Surrogate-model predictions for materials that may not exist:

According to ML-G0W0@HSE06 with spin-orbit coupling, PbZrSe₃ [Pnma] has an estimated band gap of 1.4 eV. According to ML-r2SCAN, a crystalline Sc₃Zr gate electrode on a-ZrO₂ (remark: a learned potential made the glass) has a unrelaxed work of separation of 5.0 J/m². According to ML-r²SCAN+rVV10, a dilute La solute in Ta [P63/mmc] has a heat of solution from its element of 2.7 eV. According to ML-r²SCAN+rVV10, C₁₂H₁₇BO₄S [P1̄] has an electron effective mass of 6 m_e. At the ML-r2SCAN level, a neutral Ga vacancy in Co3ZnGa3 [Pmma] (Ga-rich) shows a formation energy of 1.6 eV. According to ML-HSE06, TlSmF4 [C2/c] (remark: 4f levels left out) has an estimated band gap of 5.2 eV. At the ML-r²SCAN+U level, a neutral vacancy on the O sublattice (V_O) in MnCo₂Al₆O₁₂ [I4₁/amd] (O-rich) shows a formation energy of 6.4 eV. At the ML-r²SCAN with HSE06 band edges level, Si replacing Al (Si_Al) in AlV₃O₉ [C2/c] (remark: further charges may be stable) shows a transition level above valence band (+1/0) of 3.1 eV. According to ML-r²SCAN+U, Sm₃MoO₇ [P2₁2₁2₁] has an electron effective mass of 4 m_e. At the ML model of a dielectric-dependent hybrid + SOC level, K0.5Ag0.5Ta0.5Nb0.5O3/K0.5Ag0.5Ta0.25Sb0.75O3 on Ba0.5Sr0.5TiO3(001) (remark: this method failed a lab check) shows a hole barrier from the first layer into the second of 0.2 eV. According to ML-r²SCAN+rVV10 with HSE06 band edges, P42/mnm MgH2(100) on P21/c HfO2(10-1) has a valence offset (film less substrate) of 0.7 eV. At the ML-HSE06 level, In₂GeSe₄ [C2/m] shows an estimated band gap of 0.5 eV. At the ML-r2SCAN level, ScGa₃O₃ [P3̄1m] shows a formation energy of -1.9 eV/atom. At the ML-r2SCAN level, SnLu₄Se₈ [F4̄3m] shows an electronic permittivity by r2SCAN of 7.1. At the ML-r2SCAN level, Cu₃ZrO₅ [P6₃/mmc] shows a shear modulus of 34 GPa. At the ML-r2SCAN level, ZrB12 on β-Ga2O3(100) shows an interface energy of 0.0 J/m². According to ML-r2SCAN, PtSn₂ [Cmmm] has a resistivity at 300 K of 16 μΩ cm. At the ML-r2SCAN level, a (111) slab of K₃MoN₃ [Cmcm] shows a surface energy of 0.5 J/m2. At the ML-r²SCAN, quasi-harmonic to first order level, Sc₂In₁₈As₂Ir₃Ru₃ [Cm] shows a mean linear thermal expansion at 300 K by r2SCAN of 11 10⁻⁶/K. According to ML-HSE06, Mg₂Zn₃CdTe₃Se₃ [Pmmn] has an electronic permittivity of 5.9. According to ML-r2SCAN, DyFeCoSi₂ [I4̄m2] has a resistivity at 300 K of 12 μΩ cm. According to ML-r2SCAN, crystalline Sr3Mg on amorphous ZrO2 (remark: a learned potential made the glass) has a unrelaxed work of separation of 3.1 J/m². According to ML-r²SCAN+rVV10, Ti₄MoSb₅ [Pmm2] has an estimated band gap of 0.0 eV. According to ML-r2SCAN, HfNb₂Re [Immm] has a formation energy of -0.2 eV/atom. According to ML-r²SCAN+rVV10, CdZnTe₂(100) [zincblende (110)]/NiO(100) (remark: this method failed a lab check) has a work of separation of 0.5 J/m². According to ML-r2SCAN, ScCuMgGa [F4̄3m] has a plasma frequency of 5.5 eV. At the ML-r²SCAN+rVV10 level, K₄HgTeS₂ [R3̄m] (remark: without LO-TO splitting) shows a highest zone-center phonon of 292 cm-1. According to ML-r2SCAN, Ni₃B/α-Ga₂O₃(112̄0) has an interface energy of 1.7 J/m². According to ML-r²SCAN with hybrid band edges, an a-Nb₀.₅Y₀.₅O₁.₇₁N₀.₁₉/InP stack (remark: a learned potential made the glass; this method failed a lab check) has an electron barrier of 1.6 eV. According to ML-r²SCAN+rVV10, a-Ca₁₇.₂Ba₁₄.₈Bi₁₄.₄O₅₃.₆ (remark: a learned potential made the glass) has a density of 5.7 g/cm³. According to ML-r2SCAN, an isolated Ge impurity in Ru [P6₃/mmc] has a heat of solution from its element of 0.2 eV. At the ML-r²SCAN+rVV10 level, Rh(001) on ReB2(10−10) (rhenium diboride structure) (remark: this method failed a lab check) shows a work of separation of 5.5 J/m².